Machine-learning estimates, not calculations

[ML-r2SCAN+rVV10] I4/mmm La2O2Te(102) with a P-3m1 CaZn2P2(10-11) overlayer: work of interfacial separation = 0.7 J/m²
[ML-r2SCAN+rVV10] Mg-ended KMgF3(001) (cubic perovskite type)–Sc(0001) interface (remark: this method failed a lab check: a work of adhesion's change between two substrates): work of separation (WoS) = 0.9 J/m²
[ML-r2SCAN+rVV10] P6_3/mmc Ti(0001) with a P4/mmm CuAu(001) overlayer: work of interfacial separation = 4.03 J/m²
[ML-r2SCAN+rVV10] Pmmn CuTe(001) on I41/a SrZnF4(001) (remark: this method failed a lab check: work of separation): work of interfacial separation = 0.25 J/m²
[ML-r2SCAN+rVV10] Cmcm SrSn(111) with a Fm-3m Pd(100) overlayer: work of interfacial separation = 2.82 J/m²
[ML-r2SCAN+rVV10] Cmcm BaPd(111) on P63/mmc VP(10-10): work of interfacial separation = 1.65 J/m²
[ML-r2SCAN+rVV10] I4/mmm Y2BiO2(101) with a Fm-3m Al(110) overlayer: work of interfacial separation = 1.22 J/m²
[ML-r2SCAN+rVV10] P2_1/c HfO2(10-1) with a R-3m RbNdSe2(10-11) overlayer: work of interfacial separation = 0.88 J/m²